According to ML-r2SCAN+rVV10, C12H9K3As2N2O12 (#2) has an electron effective mass m* of 10.7 mₑ.
According to ML-r2SCAN+rVV10, Na2SnGeCl6 (R3) has an electron effective mass m* of 1.57 mₑ.
According to ML-r2SCAN+rVV10, CS4Sn2 (#14) has an electron effective mass m* of 0.74 mₑ.
At the ML-r²SCAN level, BiNp7O19 (#188) shows an electron effective mass m* of 12.2 mₑ.
At the ML-r2SCAN+rVV10 level, Ba2ZrSe4 (P21/m) shows an electron effective mass m* of 0.98 mₑ.
According to ML-r²SCAN, BaGe3O10Sc2 (#11) has an electron effective mass m* of 0.51 mₑ.
At the ML-r2SCAN+rVV10 level, Cs2RbSbCl6 (Fm-3m) shows an electron effective mass m* of 0.85 mₑ.
At the ML-r2SCAN+U level, Cd2ScSbO6 (R3) shows an electron effective mass m* of 0.31 mₑ.
According to ML-r²SCAN, F8LiNaSc2 (#97) has an electron effective mass m* of 10.9 mₑ.
At the ML-r2SCAN+rVV10 level, O18Se2Te4Ti3 (#4) shows an electron effective mass m* of 3.9 mₑ.
At the ML-r²SCAN level, CaF14Rb2Tl2Zn2 (#187) shows an electron effective mass m* of 0.74 mₑ.
At the ML-r2SCAN+rVV10 level, AlBaLiMgN4Si (#77) shows an electron effective mass m* of 0.69 mₑ.
According to ML-r2SCAN+rVV10, Na2S5Th2 (#64) has an electron effective mass m* of 1.06 mₑ.
According to ML-r2SCAN+rVV10, CdCl2·H2O (#12) has an electron effective mass m* of 0.40 mₑ.
At the ML-r2SCAN+U+rVV10 level, Cr4Mn6O33Ra9V2 (#148) shows an electron effective mass m* of 11.8 mₑ.
At the ML-r2SCAN+rVV10 level, Rb2LiBS3 (C2) shows an electron effective mass m* of 1.98 mₑ.